All results below come from a machine-learned surrogate that estimates what the named method would give; none is a calculation or measurement. Some random noise has been added.

The ML-estimated r²SCAN number for the relaxed work of adhesion of the Al(111)-on-N-terminated antiperovskite-structured Ti3AlN(001) interface carrying 7.1 atoms/nm² of O (remark: not checked against measurements) is 0.9 J m-2.
Q: What is the ML-estimated r2SCAN+rVV10 interfacial work of separation for the interface between CuAu(101) and rutile-structured ZnF2(110) containing P at 8.1 atoms per nm² (remark: this method failed a lab check: a work of adhesion's change between two substrates)? A: about 0.32 J m-2.
In the case of the Au(111)/FeSi-structured RhSi(001) junction incorporating 1.2e15 C atoms per square centimetre (remark: not checked against measurements), the interfacial work of separation from ML-estimated r²SCAN is 0.2 J m-2.
The ML-estimated r²SCAN functional places the work of adhesion (energy per area to part the interface into relaxed surfaces, leaving the impurity where the energy is lower) for In(101) deposited over P at an areal density of 6.6 nm^-2 on rock salt-structured TiN(110) (remark: not checked against measurements) at about 0.98 J m-2.
Density functional theory with ML-estimated r2SCAN+rVV10 puts the interfacial work of separation (both surfaces relaxed, impurity retained by the one that binds it more strongly) for Sr(111) on N-terminated ε-Fe2N-structured Ta2N(-12-11) with 2.9e14 Zr atoms per square centimetre trapped beneath the film (remark: this method has passed no lab check, and failed one on pairs that react) at about 1.5 J m-2.
Within the ML-estimated r2SCAN+rVV10 approximation, the relaxed interfacial work of separation for Bi(0001)/Ti-terminated 211 MAX-structured Ti2AlN(0001) with S at 1.57 monolayer coverage between film and substrate (remark: this method has passed no lab check, and failed one on pairs that react) takes the value 0.4 J m-2.
